ML estimates for known or invented materials (not first-principles results)

With an ML model of a dielectric-dependent hybrid + spin-orbit coupling, we obtain for β-Al0.75Ga1.25O3/β-AlGaO3 on β-In0.25Ga1.75O3(−201) (remark: this method failed a lab check) a valence band offset of β-Al0.75Ga1.25O3 with respect to β-AlGaO3 of 0.07 eV.
Calculations on β-Al1.25In0.25Ga0.5O3/β-Ga1.25Al0.75O3 grown on β-Al0.25Ga1.75O3(010) with an ML model of a dielectric-dependent hybrid + spin-orbit coupling (remark: this method failed a lab check) yield a valence band offset of β-Al1.25In0.25Ga0.5O3 with respect to β-Al0.75Ga1.25O3 of -0.17 eV.
Calculations on Ba0.5Ca0.5Zr0.75Ge0.25O3/CaHfO3 grown on PrScO3(001) with an ML model of a dielectric-dependent hybrid + spin-orbit coupling (remark: this method failed a lab check) yield a valence band offset of Ba0.5Ca0.5Zr0.75Ge0.25O3 with respect to CaHfO3 of -0.05 eV.
With an ML model of a dielectric-dependent hybrid + spin-orbit coupling, we obtain for β-In0.25Al0.75GaO3/β-Ga0.75Al1.25O3 grown on β-Al1.25In0.25Ga0.5O3(−201) (remark: this method failed a lab check) a valence band offset of β-Al0.75In0.25GaO3 with respect to β-Al1.25Ga0.75O3 of 0.39 eV.
Calculations on β-Al1.5In0.25Ga0.25O3/β-Al1.25In0.25Ga0.5O3 grown on β-Al0.25In0.25Ga1.5O3(010) with an ML model of a dielectric-dependent hybrid + spin-orbit coupling (remark: this method failed a lab check) yield a valence band offset of β-Al1.5In0.25Ga0.25O3 with respect to β-Al1.25In0.25Ga0.5O3 of -0.06 eV.
Calculations on Sr0.5Pb0.5SnO3/PbHfO3 on LSAT(001) with an ML model of a dielectric-dependent hybrid + spin-orbit coupling (remark: this method failed a lab check) yield a valence band offset of Sr0.5Pb0.5SnO3 with respect to PbHfO3 of -0.20 eV.
Calculations on PbHfO3/BaSnO3 grown on KNbO3(001) with an ML model of a dielectric-dependent hybrid + spin-orbit coupling (remark: this method failed a lab check) yield a valence band offset of PbHfO3 with respect to BaSnO3 of 1.35 eV.
Calculations on CaSnO3/NaNbO3 grown on Ba0.5Pb0.5TiO3(001) with an ML model of a dielectric-dependent hybrid + spin-orbit coupling (remark: this method failed a lab check) yield a valence band offset of CaSnO3 with respect to NaNbO3 of -0.76 eV.
Calculations on SrGe0.25Ti0.75O3/SrSn0.75Hf0.25O3 grown on BaSn0.25Ti0.75O3(001) with an ML model of a dielectric-dependent hybrid + spin-orbit coupling (remark: this method failed a lab check) yield a valence band offset of SrTi0.75Ge0.25O3 with respect to SrHf0.25Sn0.75O3 of 0.94 eV.
Calculations on LaLu0.5Sc0.5O3/PbHfO3 grown on BaSn0.5Ge0.5O3(001) with an ML model of a dielectric-dependent hybrid + spin-orbit coupling (remark: this method failed a lab check) yield a valence band offset of LaSc0.5Lu0.5O3 with respect to PbHfO3 of -0.37 eV.
Calculations on Ba0.5Ca0.5Zr0.75Sn0.25O3/LaScO3 grown on SrGeO3(001) with an ML model of a dielectric-dependent hybrid + spin-orbit coupling (remark: this method failed a lab check) yield a valence band offset of Ba0.5Ca0.5Zr0.75Sn0.25O3 with respect to LaScO3 of -0.62 eV.
Calculations on Ag0.5K0.5TaO3/Ag0.5K0.5SbO3 grown on YScO3(001) with an ML model of a dielectric-dependent hybrid + spin-orbit coupling (remark: this method failed a lab check) yield a valence band offset of K0.5Ag0.5TaO3 with respect to K0.5Ag0.5SbO3 of -0.31 eV.
Calculations on SrSn0.25Zr0.75O3/Bi0.5La0.5ScO3 grown on LaScO3(001) with an ML model of a dielectric-dependent hybrid + spin-orbit coupling (remark: this method failed a lab check) yield a valence band offset of SrZr0.75Sn0.25O3 with respect to La0.5Bi0.5ScO3 of -1.32 eV.
Calculations on KNb0.25Ta0.75O3/CaSn0.5Hf0.5O3 grown on SrGeO3(001) with an ML model of a dielectric-dependent hybrid + spin-orbit coupling (remark: this method failed a lab check) yield a valence band offset of KTa0.75Nb0.25O3 with respect to CaHf0.5Sn0.5O3 of 0.37 eV.
With an ML model of a dielectric-dependent hybrid + spin-orbit coupling, we obtain for K0.5Na0.5Ta0.25Nb0.75O3/PbSnO3 grown on KTa0.5Sb0.5O3(001) (remark: this method failed a lab check) a valence band offset of K0.5Na0.5Ta0.25Nb0.75O3 with respect to PbSnO3 of -0.42 eV.
Calculations on SrSnO3/CaHfO3 on PbTiO3(001) with an ML model of a dielectric-dependent hybrid + spin-orbit coupling (remark: this method failed a lab check) yield a valence band offset of SrSnO3 with respect to CaHfO3 of -0.41 eV.